Learned estimates of DFT results for known or invented materials (not simulated directly)

crystal & symmetry & functional & total DOS at the Fermi energy [per eV per atom] \\
\hline
TaFeGe2 & Pbam & ML-r²SCAN & 0.450 \\
Ru$_{2}$NiSi & Immm & ML-PBEsol & 0.87 \\
Pd$_{3}$Ga$_{8}$ & R$\bar{3}$ & ML-r²SCAN+rVV10 & 0.238 \\
Mn$_{2}$Pt$_{5}$Al & P4/mmm & ML-r²SCAN & 0.336 \\